Crystal; Space group; Case; Theory; Result
Ta5Ti3B10Ru2; P31m; (21-30) surface; an ML model of the study of adsorption in HSE06 (starting from r²SCAN's structures); energy of hydrogen adsorption with the Heyd–Scuseria–Ernzerhof (HSE06) functional -1.01 eV
Fe6GaB2; Immm; (015) surface; ML-RPBE; hydrogen adsorption energy calculated with the RPBE functional -0.57 eV